Estimated by a model fitted to DFT

Co interstitial migration in cubic zinc sulphide (F-43m) (zinc-blende, neutral charge state) was studied in estimated HSE06, where its migration barrier equals 0.42 eV.
Ge migration by the interstitial mechanism in WS2 (P63/mmc) (bulk 2H, charge -2) was studied in estimated r2SCAN, where its migration barrier equals 1.02 eV.
Within ML-predicted HSE06, Fe interstitial migration in tetragonal zirconium dioxide (P42/nmc) (tetragonal, 3+ charge state) is found to have a migration barrier of 2.21 eV.
Within ML-r2SCAN, Sc interstitial migration in cubic silicon carbide (F-43m) (3C, 3+ charge state) is found to have a migration barrier of 2.95 eV.
Ge-vacancy-assisted migration of Ge-site Sn in cubic germanium (Fd-3m) (diamond-cubic, 2+ charge state) was studied in estimated HSE06, where its migration barrier equals 1.43 eV.
Ge interstitial migration in cubic copper(I) oxide (Pn-3m) (cuprite, 2+ charge state) was studied in estimated r2SCAN, where its migration barrier equals 0.63 eV.
Within ML-estimated r2SCAN, Ga interstitial migration in rhombohedral aluminum oxide (R-3c) (corundum, 1- charge state) is found to have a migration barrier of 1.63 eV.
Si-vacancy-assisted migration of Si-site S in orthorhombic titanium disilicide (Fddd) (C54) was studied in ML-r2SCAN, where its migration barrier equals 0.95 eV.
Within estimated r2SCAN, In interstitial migration in orthorhombic hafnia (Pca21) (polar orthorhombic, 1+ charge state) is found to have a migration barrier of 1.65 eV.
Within ML-r2SCAN, C interstitial migration in hexagonal silicon nitride (P63/m) (β-phase, 2+ charge state) is found to have a migration barrier of 0.97 eV.
Cr interstitial migration in cubic zinc telluride (F-43m) (zinc-blende, neutral charge state) was studied in ML-predicted r2SCAN, where its migration barrier equals 0.57 eV.